Machine-learning estimates, not calculations

| crystal | system | method | remark | transition level above valence band (-2/-4) [eV] |
|---|---|---|---|---|
| α-Al2O3 | C substituting for Al next to Fe replacing an Al atom | estimated HSE06 | shallow levels aren't counted | 6.31 |